compound & symmetry & system & method & remark & result \\
\hline
amorphous Ta$_{0.68}$Si$_{0.32}$O$_{1.074}$N$_{0.844}$ & - & - & ML-r2SCAN+rVV10 & a learned potential made the glass & Young's modulus 131 GPa \\
As$_4$Mg$_{11}$Se$_5$ & R$\bar{3}$m, no. 166 & - & ML-r2SCAN+rVV10 & - & formation energy -1.1 eV per atom \\
palladium (Pd) & I4/mmm, no. 139 & dilute Sc solute & ML-r2SCAN & - & heat of solution from its element -3.7 eV \\
As$_3$In$_4$Sb & P$\bar{4}$3m, no. 215 & As and Sb on each other's sites, charge: 0 & ML-r2SCAN+rVV10 & - & energy to exchange two nearby atoms -0.2 eV \\